Surrogate-model predictions for possibly hypothetical materials

When P63/mmc WSe2(0001) on Fm-3m ThO2(110) is calculated with ML-r²SCAN+rVV10 with HSE06 band edges, the VBO (film relative to the substrate) is 0.89 eV.
When a SrHfO₃(010) (Pnma)/MgO(100) (Fm-3m) stack is calculated with ML-r²SCAN+rVV10 with HSE06 band edges, the VBO (film relative to the substrate) is -0.26 eV.
When a NdAlO₃(10-11) (R-3c)/MgB₄(001) (Pnma) stack is calculated with ML-r²SCAN+rVV10 with HSE06 band edges (remark: 4f levels left out), the VBO (film relative to the substrate) is -4.25 eV.
When Pn-3m Cu2O(110) on Fm-3m CdF2(110) is calculated with ML-r²SCAN+rVV10 with HSE06 band edges, the VBO (film relative to the substrate) is 4.14 eV.
We ran ML-r²SCAN+rVV10 with HSE06 band edges on P63/mmc MoSe2(0001) on Fm-3m NaH(100) and found that its VBO (film relative to the substrate) is -0.05 eV.
When a CrN(100) (Fm-3m)/CuPN₂(110) (I-42d) stack is calculated with ML-r²SCAN+rVV10 with HSE06 band edges, the VBO (film relative to the substrate) is 0.19 eV.
We ran ML-r²SCAN+rVV10 with HSE06 band edges on a Cs₂HgO₂(001) (I4/mmm)/BaZrN₂(001) (P4/nmm) stack and found that its VBO (film relative to the substrate) is -2.10 eV.
When a ZrSiO₄(110) (I4₁/amd)/CdS(111)A (F-43m) stack is calculated with ML-r²SCAN+rVV10 with HSE06 band edges, the VBO (film relative to the substrate) is -3.08 eV.